Within ML-r2SCAN, melt-quenched amorphous P0.74Al0.21B0.05O2.01N0.15 (remark: a learned potential made the glass) is found to have a static dielectric constant of 4.65. Within ML-r2SCAN, amorphous Ge74Nb26 oxide (remark: a learned potential made the glass) is found to have a static dielectric constant of 8.1. Within ML-r2SCAN, melt-quenched amorphous Ga5Ge45As31S19 (at.%) (remark: a learned potential made the glass) is found to have a static dielectric constant of 20.7. Within ML-r2SCAN, melt-quenched amorphous Ag42Ge39Te19 (at.%) (remark: a learned potential made the glass) is found to have a static dielectric constant of 28.0. melt-quenched amorphous (HfO2)0.777(TiO2)0.187(Al2O3)0.036 was studied in ML-r2SCAN (remark: a learned potential made the glass), where its static dielectric constant equals 19.9. Within ML-r2SCAN, melt-quenched amorphous Ge41Si54Te5 (at.%) (remark: a learned potential made the glass) is found to have a static dielectric constant of 17.5. Within ML-r2SCAN, melt-quenched amorphous (SiO2)0.876(Y2O3)0.124 (remark: a learned potential made the glass) is found to have a static dielectric constant of 6.32. Within ML-r2SCAN, amorphous Zr56W44 oxynitride with 73% N (remark: a learned potential made the glass) is found to have a static dielectric constant of 25.9. Within ML-r2SCAN, melt-quenched amorphous Zn0.83Hf0.12Sr0.05O0.45N0.45 (remark: a learned potential made the glass) is found to have a static dielectric constant of 15.4. amorphous P35Ge25Se40 was studied in ML-r2SCAN (remark: a learned potential made the glass), where its static dielectric constant equals 12.0. melt-quenched amorphous (GeO2)0.479(ZnO)0.333(WO3)0.146(In2O3)0.042 was studied in ML-r2SCAN (remark: a learned potential made the glass), where its static dielectric constant equals 10.1. Within ML-r2SCAN, amorphous Si69Ti31 oxynitride with 60% N (remark: a learned potential made the glass) is found to have a static dielectric constant of 11.8. amorphous In46Sn32W22 oxide was studied in ML-r2SCAN (remark: a learned potential made the glass), where its static dielectric constant equals 15.4. melt-quenched amorphous (SnO2)0.49(HfO2)0.34(ZnO)0.17 was studied in ML-r2SCAN (remark: a learned potential made the glass), where its static dielectric constant equals 16.0. Within ML-r2SCAN, amorphous Ta94Ge6 oxide (remark: a learned potential made the glass) is found to have a static dielectric constant of 18.3. Within ML-r2SCAN, amorphous Si93Y7 oxynitride with 56% N (remark: a learned potential made the glass) is found to have a static dielectric constant of 7.5. Within ML-r2SCAN, amorphous Zn82In18 oxide (remark: a learned potential made the glass) is found to have a static dielectric constant of 13.0. Within ML-r2SCAN, amorphous Si51La36Ge13 oxynitride with 49% N (remark: a learned potential made the glass) is found to have a static dielectric constant of 15.2. Within ML-r2SCAN, melt-quenched amorphous TiO2–GeO2 (62 mol% TiO2, 38 mol% GeO2) (remark: a learned potential made the glass) is found to have a static dielectric constant of 16.2. Within ML-r2SCAN, melt-quenched amorphous (Al2O3)0.399(ZrO2)0.462(PbO)0.14 (remark: a learned potential made the glass) is found to have a static dielectric constant of 14.6. Within ML-r2SCAN, amorphous Ta54Mo46 oxide (remark: a learned potential made the glass) is found to have a static dielectric constant of 16.9. Within ML-r2SCAN, melt-quenched amorphous (SiO2)0.895(B2O3)0.072(La2O3)0.033 (remark: a learned potential made the glass) is found to have a static dielectric constant of 4.54. Within ML-r2SCAN, amorphous Al67Si33 oxynitride with 18% N (remark: a learned potential made the glass) is found to have a static dielectric constant of 7.7. Within ML-r2SCAN, melt-quenched amorphous Hf0.59Zr0.41O0.82N0.79 (remark: a learned potential made the glass) is found to have a static dielectric constant of 27.1.